Learned estimates of DFT results for known or invented materials (not simulated directly)

ML-r²SCAN+rVV10 run on C16H24N6O10 in P-1 finished: average electron effective mass = 9.0 m_e